Surrogate-model predictions for possibly hypothetical materials:

Ca-Ni-Ga compound Ca2Ni3Ga4 [Fmmm]; ML-r2SCAN+rVV10; N(EF): 0.482 per eV per atom
ordered Sr0.75Ca0.25Te [Cmmm], T = 300 K; ML-r2SCAN+rVV10; heat-capacity-weighted anharmonic linewidth (% of frequency): 0.98
CaCuW2O8 (calcium copper tungsten oxide) [P-1]; ML-r2SCAN; K/G: 1.89
MgCo2SnPdPtRh2 [F-43m]; ML-r2SCAN; bulk modulus: 178 GPa
Hf-Al-Zn compound Hf11Al2Zn8 [I4/mmm]; ML-r2SCAN; stiffness matrix element C33: 162 GPa
Ca6Zn3InSi3N11 [Fddd]; ML-r2SCAN shifted to the HSE06 gap; direct contribution to the absorption coefficient at 589 nm: 0.0 per μm
Na2GaAlS4 [I-4]; ML-r2SCAN+rVV10; cohesive energy (E_coh): 3.93 eV atom⁻¹
Ca8IrPb3F32 (calcium iridium lead fluoride) [R3m]; ML-r2SCAN and HSE06; sum of IR intensities: 10024 km/mol
KC2PO4N4H6 [Fdd2]; ML-r2SCAN shifted to the HSE06 gap; Abbe no.: 54.7
RuTiO4 [I41/amd]; ML-r2SCAN; dielectric loss factor ε″ at 633 nm wavelength: 4.8
HfSi (111) (FeB type)/Cr (110) interface; ML-r2SCAN+rVV10 (remark: this method failed a lab check); work of adhesion (lesser of the work of separation and twice the metal surface energy): 3.77 J/m²
CsBiHgBr6 (cesium bismuth mercury bromide) [P-1], T = 300 K; ML-r2SCAN+rVV10; κ_lat: 0.37 W/m-K